{"formula": "Sr4InB3", "sg": "P63/mmc", "case": "neutral In vacancy, In-rich", "xc": "ML-r²SCAN", "energy of formation [eV]": 1.06}
{"formula": "NaKTe", "sg": "Pnma, no. 62", "case": "neutral sodium vacancy, Na-rich conditions", "xc": "ML-r²SCAN+rVV10", "energy of formation [eV]": 2.65}